Properties predicted by machine learning for possibly hypothetical materials.

We ran ML-r²SCAN on Zr9InPdAu5 (Cmc21) and found that its estimated band gap E_g is 0.00 eV.
When the CaHfO3/AgTaO3 heterojunction on BaTiO3(001) is calculated with an ML model of a dielectric-dependent hybrid + SOC (remark: this method failed a lab check), the conduction band offset of AgTaO3 with respect to CaHfO3 is -2.46 eV.
When the In0.75Ga0.25As0.8125Sb0.1875/Al0.25Ga0.75As0.125Sb0.875 heterojunction on GaAs(110) is calculated with ML-HSE06 + SOC (remark: this method failed a lab check), the conduction band offset of Al0.25Ga0.75As0.125Sb0.875 with respect to In0.75Ga0.25As0.8125Sb0.1875 is 0.54 eV.
We ran ML-r2SCAN+rVV10 with HSE06 band edges on Fe(110) on ZnAl2O4(001) (spinel structure) and found that its Schottky barrier to the conduction band is 2.38 eV.
We ran an ML model of the study of adsorption in HSE06 (starting from r2SCAN's structures) on the (01-12) surface plane of strontium orthovanadate (R-3m) and found that its energy of adsorption of OH from the Heyd–Scuseria–Ernzerhof (HSE06) functional is 1.64 eV.
When the interchange of one Sb atom and one Ni atom in SrNi5Sb3 (Cmcm) (charge: 0) is calculated with ML-r²SCAN, the formation energy of a close antisite pair is 2.54 eV.
We ran ML-r²SCAN on K4SrU3O12 (Fmmm) and found that its estimated band gap E_g is 2.16 eV.
We ran ML-r2SCAN+rVV10 with HSE06 band edges on 1L-SnSe2 in contact with Ru(11-20) (remark: this method failed a lab check) and found that its Schottky barrier to the conduction band is 0.32 eV.
We ran ML-HSE06 on ZnSi23 (Pm-3n) and found that its estimated band gap E_g is 0.69 eV.
When the (102) surface plane of Rb10CuAgBi4 (P212121) (from the bulk band edges) is calculated with ML-HSE06, the ionisation energy is 2.37 eV.
When the Ag(111)/α-cristobalite-type SiO2(001) interface is calculated with ML-r2SCAN+rVV10 (remark: this method failed a lab check), the work of separation W_sep is 1.28 J m⁻².
We ran ML-r²SCAN on gadolinium dioxycarbonate (Cmcm) and found that its hole mass is 1.89 m_0.
We ran ML-r²SCAN on PtNb on amorphous HfSiO4 with 7 O/nm² between them (remark: a learned potential made the glass; this method failed a lab check) and found that its effective work function of the metal on the dielectric is 5.23 eV.
We ran ML-RPBE on the (123) surface plane of SrAu5Ge2 (Immm) and found that its adsorption energy of CH3 calculated with the RPBE functional is 0.91 eV.
We ran ML-r2SCAN+rVV10 with HSE06 band edges on 1L-ZrS2 in contact with Ni(111) (remark: this method failed a lab check) and found that its Schottky barrier to the conduction band is 0.47 eV.
We ran ML-r²SCAN on RaB12H12 (P63mc) and found that its m_e* is 0.81 m_0.